* Sr3Se2S [No. 164]: ML-HSE estimated band gap 3.09 eV
* β-W, isolated Ta solute atom: ML-r²SCAN heat of solution from its element -0.14 eV
* amorphous Si66Al34 oxynitride with 40% N: ML-r²SCAN (remark: a learned potential made the glass) estimated gap with tail states 3.59 eV
* a-Sb67C33 (density 2.516 g/cm³): ML-r²SCAN (remark: a learned potential made the glass) static dielectric constant 23.8
* K2ThSnTe4 [No. 10]: ML-r²SCAN static permittivity 24.4
* Ba2ZnN2 [No. 139], N_Ba defect: ML-DD-RSH-CAM (remark: further charges may be stable) transition level above valence band (0/-1) 1.22 eV
* amorphous Al2O3/La2O3-doped SiO2 (6.1 mol% Al2O3 and 5.6 mol% La2O3): ML-r²SCAN (remark: a learned potential made the glass) formation energy -3.02 eV/atom
* Cmcm AgCuS(110) on Pna21 BeSiN2(010): ML-r²SCAN+rVV10 (remark: this method failed a lab check) work of separation 1.03 J/m²
* PrAs3Si9 [No. 20], (110) surface plane, from the bulk band edges: ML-HSE (remark: 4f levels left out) ionization energy 4.94 eV
* Li4ZnP2 [No. 24], (011) surface plane: ML-r²SCAN ionization energy 3.48 eV
* a-HfO2-BaO-ZrO2-Ga2O3 (22.8 mol% BaO, 9.3 mol% ZrO2 and 3.6 mol% Ga2O3, balance HfO2): ML-r²SCAN with HSE06's shift (remark: a learned potential made the glass; this method failed a lab check) estimated Tauc gap 5.41 eV
* interface between Co(0001) and Sr2TiO4(001): ML-r²SCAN+rVV10 with HSE06 band edges electron barrier 0.50 eV
* RbTaN2 [No. 122]: ML-HSE estimated band gap 3.32 eV
* LaPb3 on ZnTe(001): ML-r²SCAN interface energy -0.42 J/m²
* TaPt2 on GaP(110): ML-r²SCAN with HSE06 band edges (remark: this method failed a lab check) electron barrier 1.23 eV
* Ba4SrCa4 [No. 139], (103) surface plane: ML-r²SCAN work function 2.50 eV